Estimates, from a fitted model

Columns: ML-estimated band gap [eV]; ML-estimated average atomic volume [Å³]; ML-estimated Debye characteristic temperature [K]; ML-estimated highest zone-centre phonon frequency [cm⁻¹]
Ga4.2B1.8As: 1.3 16.37 376 661
ordered SmIn0.5Ga0.5P2: 1.2 22.2 316 337
Al2O8Sr5: 5.7 14.60 440 756
Ga1.92In0.08O3: 4.8 10.58 541 766
Cu1.92O0.96N0.0096Br0.1104: 2.4 13.55 197 639
Ca2MgP2 (Cmc2_1, no. 36): 2.1 23.7 415 345
K2Cd(GeSe3)2: 2.2 29.0 169 315
Cu0.98Ga0.02AlBr4: 4.3 29.2 155 392